Task: estimate the ML-r2SCAN+U result for Sr$_{4}$CoMn$_{2}$O$_{9}$ (P1, no. 1).
Answer: effective mass of a hole (m*$_{h}$) 15.7 m_e

Q: What does ML-r2SCAN+U give for Sr$_{3}$Mn$_{2}$O$_{5}$ (Cmmm, no. 65)?
A: The effective mass of a hole (m*$_{h}$) is 3.7 m_e.